A fitted model's guesses for materials that may not exist (not simulated directly)

With ML-DFT (r2SCAN), we obtain for Au2CdP8 (space group P21/c) (temperature: 300) a lattice contribution to the thermal conductivity at 300 K (directional average, single isotope per element, r2SCAN + BTE) of 0.75 W/mK.
Calculations on Ba4Ge2Bi2TeSe12 (space group P1) (at 300 K) with ML-r²SCAN+rVV10 yield a lattice thermal conductivity without isotope scattering of 0.44 W/mK.
Calculations on Ca4CoN4 (space group Pmm2) (at 300 K) with ML-DFT (r2SCAN) yield a lattice thermal conductivity without isotope scattering of 4.4 W/mK.
With ML-DFT (r2SCAN), we obtain for KScS2 (space group P-1) (at 300 K) a lattice thermal conductivity without isotope scattering of 3.4 W/mK.
With ML-DFT (r2SCAN), we obtain for CdZn3S4 (space group P-43m) a lattice contribution to the thermal conductivity at 300 K (directional average, single isotope per element, r2SCAN + BTE) of 15.5 W/mK.
With ML-r²SCAN+rVV10, we obtain for ZrGa2Ni3Se6S3 (space group P-1) (at 300 K) a lattice thermal conductivity without isotope scattering of 4.0 W/mK.
With ML-DFT (r2SCAN), we obtain for magnesium bismuthide (Mg3Bi2) (space group I-42d) (temperature: 300) a lattice contribution to the thermal conductivity at 300 K (directional average, single isotope per element, r2SCAN + BTE) of 2.03 W/mK.
Calculations on Sr2TiCO6 (space group R-3) with ML-DFT (r2SCAN) yield a lattice contribution to the thermal conductivity at 300 K (directional average, single isotope per element, r2SCAN + BTE) of 2.11 W/mK.
Calculations on Zn3Fe2SiS8 (space group Pc) (temperature: 300) with ML-r²SCAN+D4 yield a lattice contribution to the thermal conductivity at 300 K (directional average, single isotope per element, r2SCAN + BTE) of 6.8 W/mK.
Calculations on Fr2Rb3Dy5S10 (space group R-3m) (at 300 K) with ML-r²SCAN+rVV10 yield a lattice thermal conductivity without isotope scattering of 2.53 W/mK.
With ML-DFT (r2SCAN), we obtain for SrCa2LaBiO9 (space group P21/c) (at 300 K) a lattice thermal conductivity without isotope scattering of 2.00 W/mK.
With ML-DFT (r2SCAN), we obtain for Na5Dy4Ge4O16F (space group I-4) (at 300 K) a lattice thermal conductivity without isotope scattering of 1.59 W/mK.
Calculations on MnFeAs2O6 (space group C2/c) (at 300 K) with ML-r²SCAN+U yield a lattice thermal conductivity without isotope scattering of 3.4 W/mK.
Calculations on Sc3TaO6F2 (space group P-1) (temperature: 300) with ML-DFT (r2SCAN) yield a lattice contribution to the thermal conductivity at 300 K (directional average, single isotope per element, r2SCAN + BTE) of 4.9 W/mK.
Calculations on Y2O2S (space group P-3m1) with ML-DFT (r2SCAN) yield a lattice contribution to the thermal conductivity at 300 K (directional average, single isotope per element, r2SCAN + BTE) of 16.7 W/mK.
With ML-r²SCAN+rVV10, we obtain for Li2W4O8I3Cl7 (space group P-1) a lattice contribution to the thermal conductivity at 300 K (directional average, single isotope per element, r2SCAN + BTE) of 2.17 W/mK.
With ML-DFT (r2SCAN), we obtain for FeNbO4 (space group P2/c) a lattice contribution to the thermal conductivity at 300 K (directional average, single isotope per element, r2SCAN + BTE) of 7.8 W/mK.
With ML-DFT (r2SCAN), we obtain for LaGd2BiO6 (space group I212121) (at 300 K) a lattice thermal conductivity without isotope scattering of 2.88 W/mK.
Calculations on SrHf(BO3)2 (space group R-3) (at 300 K) with ML-DFT (r2SCAN) yield a lattice thermal conductivity without isotope scattering of 4.9 W/mK.
Calculations on zinc silicon arsenide (ZnSiAs2) (space group I-42d) (temperature: 300) with ML-DFT (r2SCAN) yield a lattice contribution to the thermal conductivity at 300 K (directional average, single isotope per element, r2SCAN + BTE) of 23.7 W/mK.
Calculations on ScTi3O6 (space group P6322) (temperature: 300) with ML-DFT (r2SCAN) yield a lattice contribution to the thermal conductivity at 300 K (directional average, single isotope per element, r2SCAN + BTE) of 11.6 W/mK.
With ML-r²SCAN+rVV10, we obtain for Ag2ZnSiTe2Se2 (space group C2) (at 300 K) a lattice thermal conductivity without isotope scattering of 0.62 W/mK.
Calculations on BaYAuTe3 (space group Pnma) (at 300 K) with ML-r²SCAN+rVV10 yield a lattice thermal conductivity without isotope scattering of 0.77 W/mK.
Calculations on Mg2GeBiF9 (space group Cm) (at 300 K) with ML-DFT (r2SCAN) yield a lattice thermal conductivity without isotope scattering of 1.48 W/mK.